compound; space group; method; highest plasma frequency [eV]
Ba8Pt3Au2; No. 12; ML-r²SCAN; 2.0
BaLaIr; R-3m; ML-r²SCAN; 2.6
Mg2Cu2PdAu; Imm2; ML-r²SCAN; 6.7
ScRu4Sn2Ge4; No. 121; ML-r²SCAN; 1.6
K2Mg6Pb3; P-62m; ML-r²SCAN; 3.4
Ni12SiAs3; No. 123; ML-r²SCAN; 3.6
Y4ScIr5; No. 3; ML-r²SCAN; 5.0
DyCuZnAl2; No. 79; ML-r²SCAN; 5.9
La2Mg2In; No. 166; ML-r²SCAN; 3.2
Ba2NiB10; No. 108; ML-r²SCAN; 1.5
Pd3Se4; No. 9; ML-r2SCAN+rVV10; 2.9
TaSr7; No. 123; ML-r²SCAN; 2.0
Sr2SiSn2Au; No. 174; ML-r²SCAN; 3.0
Mg4Al3; No. 12; ML-r²SCAN; 8.2
SrCaSbF2; No. 107; ML-r²SCAN; 5.8
ZrAg3Pd2; No. 191; ML-r²SCAN; 5.1
Rb3Se; No. 65; ML-r2SCAN+rVV10; 2.3
Mg3Sc8W; No. 160; ML-r²SCAN; 1.6
SrRh2; No. 191; ML-r²SCAN; 5.1
Ca2Pt5Sb4; No. 69; ML-r²SCAN; 4.0
NPt6Zn5; Immm; ML-r²SCAN; 5.1
BaAuGeN; No. 129; ML-r²SCAN; 4.1
Sc3In5Ir3Au6; Cmcm; ML-r²SCAN; 3.9
HfMo; No. 10; ML-r²SCAN; 5.9